Estimated by a model fitted to DFT

{"formula": "wurtzite AlN", "case": "pair made of hydrogen at an interstitial site and oxygen at an interstitial site", "xc": "ML-predicted HSE06", "binding energy (positive if they attract) (Fermi level at the conduction band's bottom) [eV]": -0.67}
{"formula": "β-Ga₂O₃", "sg": "C2/m", "case": "pair made of substitutional iron on the gallium site and substitutional tantalum on the gallium site", "xc": "ML-estimated HSE06", "binding energy (positive if they attract) (Fermi level at the conduction band's bottom) [eV]": 0.33}
{"formula": "monoclinic ZrO₂", "sg": "P2₁/c", "case": "interstitial arsenic diffusion, singly positive", "xc": "ML-estimated r2SCAN", "migration barrier [eV]": 2.56}
{"formula": "4H-SiC", "case": "pair made of substitutional chlorine on the silicon site and substitutional nitrogen on the carbon site", "xc": "ML-predicted HSE06", "binding energy (positive if they attract) (Cl_Si(0) + N_C(+1) → Cl_Si–N_C(+1)) [eV]": 1.29}